Estimates for ideal, clean interfaces

Crystal & Functional & Remark & Work of separation [J/m²] \\
\hline
CuAl2(110)/Be2C(111) stack & ML-estimated r2SCAN+rVV10 & this method failed a lab check: work of separation & 1.35 \\
BaWO4(001)/CaHBr(001) stack & ML-estimated r2SCAN+rVV10 & - & 0.42 \\